| compound | method | electron Schottky barrier [eV] |
|---|---|---|
| interface between Ca(001) and rutile-type SnO₂(100) | ML-r²SCAN+rVV10 with HSE06 band edges | -0.73 |
| interface between CuZn(110) and rock salt-type CaO(001) | ML-r²SCAN+rVV10 with HSE06 band edges | 2.93 |
| Pd(001) on SnO2-ended BaSnO3(001) (cubic perovskite structure) | ML-r²SCAN+rVV10 with HSE06 band edges | 0.58 |
| interface between RuAl(110) and paratellurite-type TeO₂(100) | ML-r²SCAN+rVV10 with HSE06 band edges | 1.98 |
| interface between Cu₃Au(111) and rutile-type MgF₂(110) | ML-r²SCAN+rVV10 with HSE06 band edges | 3.07 |
| interface between CuPd(110) and scheelite-type SrMoO₄(112) | ML-r²SCAN+rVV10 with HSE06 band edges | 1.37 |
| interface between Pb(111) and rutile-type SnO₂(101) | ML-r²SCAN+rVV10 with HSE06 band edges | -0.24 |
| interface between Cu(001) and wurtzite-type BeO(101̄0) | ML-r²SCAN+rVV10 with HSE06 band edges | 5.17 |
| interface between Fe(110) and cubic perovskite-type KMgF₃(110) | ML-r²SCAN+rVV10 with HSE06 band edges | 3.24 |
| Ta(110) on SnO2(100) (rutile structure) | ML-r²SCAN+rVV10 with HSE06 band edges | -0.48 |
| interface between Pt(111) and scheelite-type SrMoO₄(112) | ML-r²SCAN+rVV10 with HSE06 band edges | 1.92 |
| interface between Pt(001) and orthorhombic perovskite-type LaGaO₃(010) | ML-r²SCAN+rVV10 with HSE06 band edges | 3.30 |